At the ML-r²SCAN level, TiSb2 on Ga2AsSb(110) shows an energy per unit interface area of 0.84 J m-2. At the ML-r²SCAN level, amorphous Zr70Y23Si7 oxide (remark: a learned potential made the glass) shows a static relative permittivity εr of 21.2. At the ML-r²SCAN level, Hf₃Cu₂In₃ (#63) shows a resistivity ρ at 300 K of 53 μΩ cm. According to ML-r²SCAN, BaMo2O4(PO4)2 (P21/c) has a r2SCAN electronic dielectric constant of 3.39. At the ML-r²SCAN level, Rb3YTa2O8 (P-3m1) shows a predicted Eg of 5.06 eV. At the ML-r²SCAN level, the (110) surface of ZrRhOs (Cmcm) shows a specific surface energy of 2.41 J m-2. At the ML-r²SCAN level, crystalline AgNi on amorphous Al2O3 (remark: a learned potential made the glass; this method failed a lab check) shows an effective metal work function of 4.52 eV. According to ML-r²SCAN, LiScBeMnC2 (Pmma) has a shear elastic modulus of 91 GPa. At the ML-r2SCAN with HSE06 band edges level, Be on Al's site in AlF3 (R-3c) (remark: further charges may be stable) shows an acceptor ionization energy (0/1-) of 3.69 eV. According to ML-r²SCAN, Cr₃Pt on a hafnium oxide substrate (remark: a learned potential made the glass; this method failed a lab check) has an effective metal work function of 4.13 eV. According to ML-r2SCAN+rVV10 on a learned potential's paths, interstitial tellurium (Teᵢ) diffusion in Ta₃Al₄Te₈ (#42) (ion charge: -2, path: the easiest) has an E_mig of 0.57 eV. At the ML-r2SCAN+rVV10 level, a bilayer of SiSe (remark: this method failed a lab check) shows a separation energy per unit area of 0.292 J m-2. According to ML-r2SCAN+rVV10, amorphous LaHfAlZrOxNy (La:Hf:Al:Zr = 52:24:14:10, O:N = 54:46) (remark: a learned potential made the glass) has a Young's modulus of elasticity of 96 GPa. At the ML-r2SCAN+rVV10 level, a neutral vacancy on the silver sublattice in Tl₅Ag₄Se₄ (#87) (Ag-rich conditions) shows a ΔEf of 0.37 eV. According to ML-r2SCAN+U, CoPtTeO₆ (#102) has a mh* of 8.5 m_0. At the ML-r²SCAN level, a single In ↔ Mg site swap in Mg₃In₂N₄ (#15) (charge: 0) shows a defect formation energy E_form of a closely spaced antisite pair of 0.61 eV. According to ML-HSE06 + SOC, the AlₓGa₁₋ₓSb (x = 0.8125)/InₓGa₁₋ₓAs (x = 0.75) interface, (001) orientation, at the in-plane lattice constant of GaSb (remark: this method failed a lab check) has a valence band offset Ev(Al₀.₈₁₂₅Ga₀.₁₈₇₅Sb) − Ev(In₀.₇₅Ga₀.₂₅As) of 0.17 eV. At the ML-r²SCAN level, a neutral vacancy on the copper sublattice in MgZn₃Cu₂Bi₂ (#123) (Cu-rich conditions) shows a ΔEf of -0.12 eV. At the ML-r²SCAN level, amorphous Ge₀.₇₉Sc₀.₁₁Y₀.₁O₁.₈₉₅ (remark: a learned potential made the glass) shows a ΔEf of -2.36 eV per atom. At the ML-r2SCAN+rVV10 with HSE06 band edges level, a niobium arsenide (101)/silicon diselenide (010) stack (remark: this method failed a lab check) shows a φBn of 0.91 eV. At the ML-r²SCAN level, Ca3Ni5Al2Si5 (Pmm2) shows a predicted Eg of 0.00 eV. According to ML-r2SCAN+rVV10, C₈H₁₆Ra₂O₁₄ (#2) has a mh* of 7.7 m_0. At the ML-HSE06 + SOC level, the InₓGa₁₋ₓN (x = 0.0625)/MgₓZn₁₋ₓO (x = 0.375) interface, (0001) orientation, at the in-plane lattice constant of ZnO (remark: this method failed a lab check) shows a valence band offset Ev(In₀.₀₆₂₅Ga₀.₉₃₇₅N) − Ev(Mg₀.₃₇₅Zn₀.₆₂₅O) of 0.34 eV. At the ML-r²SCAN level, NbPt2 on Si(110) shows an energy per unit interface area of -0.13 J m-2. At the ML-r2SCAN+U level, BaFe4V2O12 (Pnn2) shows an enthalpy of formation of -2.15 eV per atom. At the ML-r2SCAN+rVV10 with HSE06 band edges level, a zirconium disilicide (001)/lutetium pyrosilicate (110) stack (remark: this method failed a lab check) shows a φBn of 1.94 eV. According to ML-r2SCAN+rVV10, amorphous Si₀.₅₂Bi₀.₂₆Al₀.₁₇B₀.₀₅O₁.₇₆ (remark: a learned potential made the glass) has an energy of formation of -2.60 eV per atom. At the ML-r²SCAN level, a neutral Rh vacancy in NiRhSn4 (P4/mmm) (Rh-rich) shows a ΔEf of 1.96 eV. At the ML model of a dielectric-dependent hybrid + SOC level, the β-(AlₓGa₁₋ₓ)₂O₃ (x = 0.25)/β-(AlₓIn₁₋ₓ)₂O₃ (x = 0.75) interface, (2̄01) orientation, at the in-plane lattice constant of β-AlGaO₃ (remark: this method failed a lab check) shows a valence band offset Ev(β-Al₀.₅Ga₁.₅O₃) − Ev(β-Al₁.₅In₀.₅O₃) of -0.06 eV. According to ML-r²SCAN, KYZrO₄ (#6) has a mh* of 3.3 m_0. According to ML-r²SCAN, CaPt₂SnSb (#11) has a predicted Eg of 0.00 eV. At the ML-r²SCAN level, the (011) face of orthorhombic perovskite strontium hafnate (#62) shows a specific surface energy of 1.41 J m-2.